| compound | symmetry | theory | static k value |
|---|---|---|---|
| Mg4AgS5Cl7 | Pnnm | ML-r²SCAN+rVV10 | 6.27 |
| Be2TeGeP4 | I-4 | ML-r²SCAN | 11.9 |
| F24Fr8Ir3Rb4Rh | Fm-3m | ML-r²SCANh | 6.7 |
| Ba3IrO6Zn | C2/c | ML-PBEsol+U | 19.1 |
| F8Mg2Na6O | P1 | ML-r²SCAN | 6.7 |
| Ca2Lu2S16Sr11 | P-1 | ML-r²SCAN and r²SCAN+rVV10 | 11.2 |
| Ge14O50RaSc14 | P2_1/c | ML-r²SCAN | 13.0 |
| Ca2O7S2 | P-1 | ML-r²SCAN+U, with HSE06's ε∞ | 8.3 |
| Bi2Mn2O11ScTi2 | C222_1 | ML-PBEsol+U | 56.3 |
| Mg13Ni4O18V | C2/m | ML-r²SCAN | 10.0 |
| AlBa2BiSe5 | Cmc2_1 | ML-r²SCAN and r²SCAN+rVV10 | 19.9 |
| BiIrZr | F-43m | ML-r²SCAN | 24.6 |
| Cs2O3Th | C2/m | ML-r²SCAN and r²SCAN+rVV10 | 17.5 |
| O8PtSe2 | C2/m | ML-r²SCAN and r²SCAN+rVV10 | 6.25 |
| SrLiAl33BN35 | P2/c | ML-r²SCAN | 10.5 |
| Sr2HfNiO6 | C2/m | ML-r²SCAN+U and HSE06 | 23.5 |
| Cr3KO8 | C2/m | ML-r²SCAN+U and HSE06 | 7.4 |
| Cl3Dy3O6W | P6_3/m | ML-r²SCAN | 16.2 |
| BeMg2S3 | Fdd2 | ML-r²SCAN | 7.0 |
| Mn2Ti3O8 | C2/m | ML-r²SCAN+U, with HSE06's ε∞ | 38.5 |
| LiTiVO4 | P3m1 | ML-r²SCAN and HSE06 | 28.1 |
| HMg23N15O | P1 | ML-r²SCAN | 13.2 |
| Be6Bi2Cd3Se8Te4 | Cmc2_1 | ML-B3LYP | 13.7 |
| Mg4S7SeTe4 | P-42_1m | ML-r²SCAN and r²SCAN+rVV10 | 17.7 |